These calculated values have been blurred a little, so none is exact

cubic diamond (C), Mg on C's site next to N on C's site by approximate HSE06 => pair binding energy (Mg_C(0) + N_C(+1) → Mg_C–N_C(+1)) 2.76 eV
hexagonal GaN, nearest-neighbour configuration of F on the N sublattice and substitutional F on the N site by approximate HSE06 => binding energy (positive if they attract) (between neutral defects) 0.92 eV
ZrSiO4 (space group I41/amd), La_Zr-N_O complex by approximate HSE06 => 0/-1 level relative to the VBM 2.04 eV
fcc Rh, H in interstitial configuration by approximate r2SCAN => migration enthalpy (in all three dimensions) 0.49 eV
Al2O3 (space group C2/m), migration of interstitial Ru, θ-phase, charge +1, unpaired electrons: 1 by approximate r2SCAN => diffusion barrier (along [0 1 0]) 0.22 eV
rutile SnO2, first-neighbour pair formed by the H interstitial and the N_O substitutional defect by approximate HSE06 => energy lowering upon pairing, N_O(0) + H_i(+1) → N_O–H_i(+1) 0.31 eV
zinc-blende CdTe, In in place of one Cd atom beside a Ga_Cd substitution by approximate HSE06 => binding energy for Ga_Cd(+1) + In_Cd(+1) → Ga_Cd–In_Cd(+2) -0.69 eV
diamond cubic Si (space group Fd-3m), Bi on Si's site next to Bi on Si's site by approximate HSE06 => binding energy of the 0 complex -0.16 eV
InGaZnO4 (space group P2/m), one Li atom in place of a host Zn atom in the first coordination shell of one Zn atom in place of a host Ga atom, an ordered alloy by approximate HSE06 => (-1/-2) level measured from the valence band maximum 1.29 eV
HfO2 (space group Pca21), Sc_Hf substitutional defect as a nearest neighbour of one Si atom in place of a host Hf atom by approximate HSE06 (remark: the host may rearrange around Sc_Hf–Si_Hf(+2); the host may rearrange around Sc_Hf(+1)) => binding energy for E_F pinned at the host's own trapped hole's level 0.24 eV
MgO (space group Fm-3m), fluorine in place of one oxygen atom paired with substitutional nitrogen on the oxygen sublattice by approximate HSE06 => binding energy (positive if they attract) (F_O(+1) + N_O(0) → F_O–N_O(+1)) 0.06 eV
hafnon, HfSiO4, nearest-neighbour configuration of one Y atom in place of a host Hf atom and Al at a site normally held by Si by approximate HSE06 (remark: the host may rearrange around Al_Si–Y_Hf(+1)) => association energy for Al_Si(+1) + Y_Hf(0) → Al_Si–Y_Hf(+1) 0.35 eV